Estimated by a model fitted to DFT

Calculations on Mn occupying one Al site and the Nb_Al substitutional defect side by side in w-AlN with ML-HSE06 (remark: shallow levels aren't counted) yield a -1/-2 charge-state transition energy above the VBM of 5.48 eV.
Calculations on a nearest-neighbor pair of interstitial Li and Cd on the Zr site in monoclinic ZrO2 with surrogate HSE06 (remark: shallow levels aren't counted) yield a transition level for +2/+1 relative to the VBM of 0.21 eV.
Calculations on a complex of the Br-on-N substitution and the Zn-on-Si substitution at nearest-neighbour separation in β-Si3N4 with ML-HSE06 (remark: shallow levels aren't counted) yield a transition level above valence band (+1/0) of 0.53 eV.
Calculations on the Be_i defect immediately neighbouring S on the N sublattice in hexagonal GaN with surrogate HSE06 (remark: shallow levels aren't counted) yield a position of the +3/+1 level above the VBM of 2.82 eV.
With estimated HSE06, we obtain for substitutional P on the F site adjacent to C on the F sublattice in fluorite CaF2 (remark: shallow levels aren't counted) a (-2/-3) level measured from the valence band maximum of 7.37 eV.
With ML-estimated HSE06, we obtain for a nearest-neighbor pair of a Cu atom at an interstitial site and a vacancy on the C site in diamond (remark: shallow levels aren't counted) a location of ε(+1/0) above the valence band edge of 0.71 eV.
With ML-HSE06, we obtain for P on La's site next to Sn on La's site in hexagonal La2O3 (space group P-3m1) (remark: shallow levels aren't counted) a thermodynamic charge transition level (-3/-5) from the valence band of 4.94 eV.
Calculations on a Ge_Al substitution paired with interstitial N in α-Al2O3 with ML-predicted HSE06 (remark: shallow levels aren't counted) yield a position of the +2/+1 level above the VBM of 2.32 eV.
With ML-predicted HSE06, we obtain for Be on the Y site next to a F_O substitution in cubic Y2O3 (space group Ia-3) (remark: shallow levels aren't counted) a thermodynamic charge transition level (-1/-2) from the valence band of 5.4 eV.
With ML-HSE06, we obtain for carbon replacing a boron atom paired with a Hf_B substitution in BN (space group F-43m) (remark: shallow levels aren't counted) a transition level for +2/0 relative to the VBM of 3.8 eV.
Calculations on Hf substituting for W immediately neighbouring Al occupying one W site in 2H-WSe2 with ML-predicted HSE06 (remark: shallow levels aren't counted) yield a (-2/-3) level measured from the valence band maximum of 1.06 eV.
Calculations on interstitial Cu in the first coordination shell of one Be atom in an interstitial position in 4H-SiC with ML-predicted HSE06 (remark: shallow levels aren't counted) yield a +3/+1 ionization level above the VBM of 1.22 eV.
Calculations on a single Al atom replacing Zn paired with the Mn_i defect at nearest-neighbour distance in wurtzite ZnO (space group P63mc) with ML-predicted HSE06 (remark: shallow levels aren't counted) yield an energy of the +2/+1 transition above the valence band top of 1.53 eV.
Calculations on the La_Hf-Mo_Hf pair in HfO2 (space group Pca21) with ML-predicted HSE06 (remark: shallow levels aren't counted) yield a ε(-5/-7) − E_V of 6.05 eV.
Calculations on Al substituting for In in the first coordination shell of Br on the O sublattice in bixbyite In2O3 with ML-predicted HSE06 (remark: shallow levels aren't counted) yield a (+4/+3) level measured from the valence band maximum of 0.04 eV.
Calculations on cadmium on the gallium site paired with a Na_i interstitial in β-Ga2O3 with estimated HSE06 (remark: shallow levels aren't counted) yield a +2/+1 charge-state transition energy above the VBM of 0.28 eV.
Calculations on Fe on In's site next to Nb on In's site in zinc-blende InP with estimated HSE06 (remark: shallow levels aren't counted) yield a +2/+1 thermodynamic level (from VBM) of 0.1 eV.
Calculations on La on Hf's site next to a vacancy of Zr in HfZrO4 (space group Pc) (an ordered alloy) with surrogate HSE06 (remark: shallow levels aren't counted) yield a ε(0/-1) − E_V of 1.07 eV.
Calculations on a nearest-neighbor pair of strontium replacing a gallium atom and nitrogen replacing an arsenic atom in zinc-blende GaAs (space group F-43m) with ML-HSE06 (remark: shallow levels aren't counted) yield a location of ε(0/-1) above the valence band edge of 0.11 eV.
With surrogate HSE06, we obtain for a complex of Al replacing a Si atom and Na on the Si site in α-quartz SiO2 (space group P3221) (remark: shallow levels aren't counted) a (+1/0) level measured from the valence band maximum of 1.43 eV.
Calculations on the nearest-neighbour configuration of the Cl_i defect and a vacancy on the O sublattice in bixbyite Sc2O3 with ML-predicted HSE06 (remark: shallow levels aren't counted) yield a transition level above valence band (0/-1) of 4.92 eV.
With surrogate HSE06, we obtain for a vacancy on the Mg site paired with a Cl interstitial in rock-salt MgO (remark: shallow levels aren't counted) a E(0/-1) − E_VBM of 1.18 eV.
With ML-HSE06, we obtain for Re at a Zn site paired with interstitial K in zinc-blende ZnTe (remark: shallow levels aren't counted) a transition level above valence band (+2/+1) of 0.79 eV.
With surrogate HSE06, we obtain for a nearest-neighbor pair of a lithium interstitial and interstitial hydrogen in ceria (CeO2) (remark: shallow levels aren't counted) a ε(+2/+1) − E_V of 3.26 eV.
With ML-predicted HSE06, we obtain for Au substituting for Si directly beside Pd at a site normally held by Si in silicon (remark: shallow levels aren't counted) an energy of the -1/-2 transition above the valence band top of 1.08 eV.
Calculations on a single Ga atom replacing Be directly beside the La_Be substitutional defect in alpha-BeO with ML-HSE06 (remark: shallow levels aren't counted) yield a transition level above valence band (0/-2) of 8.07 eV.
With ML-HSE06, we obtain for a complex of As in place of one O atom and a Mg_Ge substitution in quartz-type GeO2 (remark: shallow levels aren't counted) a (+1/0) level measured from the valence band maximum of 3.45 eV.
With ML-predicted HSE06, we obtain for a complex of the S-on-As substitution and the Nb-on-Al substitution at nearest-neighbour separation in zinc-blende AlAs (remark: shallow levels aren't counted) a transition level above valence band (+2/+1) of 0.48 eV.
Calculations on Si on B's site next to Ti on B's site in c-BAs with ML-HSE06 (remark: shallow levels aren't counted) yield a transition level above valence band (+2/+1) of 0.64 eV.
With ML-estimated HSE06, we obtain for a complex of germanium at a gallium site and zirconium replacing a gallium atom in zinc-blende GaP (space group F-43m) (remark: shallow levels aren't counted) a ε(+2/+1) above the valence band maximum of 1.49 eV.